{"compound": "Cr₅B₃(112) deposited on cubic CdS(110)", "method": "ML-r2SCAN+rVV10", "remark": "this method failed a lab check", "work of separation [J/m²]": 2.4}
{"compound": "Te(10-10) deposited on HfSe₃(001)", "method": "ML-r2SCAN+rVV10", "remark": "this method failed a lab check", "work of separation [J/m²]": 0.3}
{"compound": "NdZn(110) deposited on InGaAs₂(100) [zincblende (110)]", "method": "ML-r2SCAN+rVV10", "remark": "this method failed a lab check", "work of separation [J/m²]": 1.9}
{"compound": "P4/nmm PrOI(001) on I4/mmm In(110)", "method": "ML-r2SCAN+rVV10", "remark": "this method failed a lab check", "work of separation [J/m²]": 0.3}
{"compound": "F-43m SiGe(110) on Cmcm BaZnOS(010)", "method": "ML-r2SCAN+rVV10", "remark": "this method failed a lab check", "work of separation [J/m²]": 0.8}
{"compound": "Ni₃Sn₄(100) deposited on SrS₂(100)", "method": "ML-r2SCAN+rVV10", "remark": "this method failed a lab check", "work of separation [J/m²]": 1.7}
{"compound": "WS₂(0001) deposited on CsS(011)", "method": "ML-r2SCAN+rVV10", "remark": "this method failed a lab check", "work of separation [J/m²]": 0.2}
{"compound": "RbErS₂(0001) deposited on InF₃(01-12), coincidence cell 4", "method": "ML-r2SCAN+rVV10", "remark": "this method failed a lab check", "work of separation [J/m²]": 0.4}
{"compound": "Au(111) deposited on Fe₃C(010)", "method": "ML-r2SCAN+rVV10", "remark": "this method failed a lab check", "work of separation [J/m²]": 3.2}
{"compound": "orthorhombic BaTiO₃(100) deposited on ScBO₃(10-11)", "method": "ML-r2SCAN+rVV10", "remark": "this method failed a lab check", "work of separation [J/m²]": 1.4}
{"compound": "P63/mmc CuScO2(11-20) on Pm-3m BaZrO3(100)", "method": "ML-r2SCAN+rVV10", "remark": "this method failed a lab check", "work of separation [J/m²]": 1.7}
{"compound": "TaSi₂(10-10) deposited on AlInP₂(100) [zincblende (110)]", "method": "ML-r2SCAN+rVV10", "remark": "this method failed a lab check", "work of separation [J/m²]": 1.9}
{"compound": "Sb₂Te(0001) deposited on Mg₂NF(001)", "method": "ML-r2SCAN+rVV10", "remark": "this method failed a lab check", "work of separation [J/m²]": 0.4}
{"compound": "HgCdTe₂(001) [zincblende (100)] deposited on Ti₉Se₂(010)", "method": "ML-r2SCAN+rVV10", "remark": "this method failed a lab check", "work of separation [J/m²]": 1.3}
{"compound": "cubic GaN(100) deposited on GeS(100)", "method": "ML-r2SCAN+rVV10", "remark": "this method failed a lab check", "work of separation [J/m²]": 2.2}
{"compound": "NbAs(001) deposited on B₄C(010)", "method": "ML-r2SCAN+rVV10", "remark": "this method failed a lab check", "work of separation [J/m²]": 4.4}
{"compound": "cubic C(100) deposited on Ag₂ZnSiS₄(010)", "method": "ML-r2SCAN+rVV10", "remark": "this method failed a lab check", "work of separation [J/m²]": 1.6}
{"compound": "YPt₂(110) deposited on Sb₂Te₂Se(0001)", "method": "ML-r2SCAN+rVV10", "remark": "this method failed a lab check", "work of separation [J/m²]": 1.5}
{"compound": "NbIr(101) deposited on GaAs(111)B", "method": "ML-r2SCAN+rVV10", "remark": "this method failed a lab check", "work of separation [J/m²]": 2.8}
{"compound": "C2/c Li3TaO4(010) on P4/nmm BaHBr(001)", "method": "ML-r2SCAN+rVV10", "remark": "this method failed a lab check", "work of separation [J/m²]": 0.3}
{"compound": "Pt₂Si(100) deposited on trigonal SiO₂(10-10)", "method": "ML-r2SCAN+rVV10", "remark": "this method failed a lab check", "work of separation [J/m²]": 2.1}
{"compound": "Re(0001) deposited on Ni₂Ge(001)", "method": "ML-r2SCAN+rVV10", "remark": "this method failed a lab check", "work of separation [J/m²]": 4.4}
{"compound": "Er(10-10) deposited on BeS(110)", "method": "ML-r2SCAN+rVV10", "remark": "this method failed a lab check", "work of separation [J/m²]": 1.5}
{"compound": "SiS₂(100) deposited on ZnO(10-10)", "method": "ML-r2SCAN+rVV10", "remark": "this method failed a lab check", "work of separation [J/m²]": 0.4}
{"compound": "Pa-3 FeS2(100) on F-43m InP(100)", "method": "ML-r2SCAN+rVV10", "remark": "this method failed a lab check", "work of separation [J/m²]": 1.3}
{"compound": "Zr₂Se(010) deposited on KF(100), coincidence cell 2", "method": "ML-r2SCAN+rVV10", "remark": "this method failed a lab check", "work of separation [J/m²]": 0.6}
{"compound": "VIr₃(100) deposited on PtSi(100)", "method": "ML-r2SCAN+rVV10", "remark": "this method failed a lab check", "work of separation [J/m²]": 4.7}
{"compound": "LaRh₂(111) deposited on CO₂(110) (Pca2₁)", "method": "ML-r2SCAN+rVV10", "remark": "this method failed a lab check", "work of separation [J/m²]": 1.4}
{"compound": "GeSe(001) deposited on HfS₃(001)", "method": "ML-r2SCAN+rVV10", "remark": "this method failed a lab check", "work of separation [J/m²]": 0.3}
{"compound": "MgSiN₂(010) deposited on rhombohedral LaAlO₃(01-12)", "method": "ML-r2SCAN+rVV10", "remark": "this method failed a lab check", "work of separation [J/m²]": 2.2}
{"compound": "TaSe₃(10-1) deposited on InP(110)", "method": "ML-r2SCAN+rVV10", "remark": "this method failed a lab check", "work of separation [J/m²]": 0.3}
{"compound": "Fm-3m BaTe(100) on P4/n SrBr2(100)", "method": "ML-r2SCAN+rVV10", "remark": "this method failed a lab check", "work of separation [J/m²]": 0.4}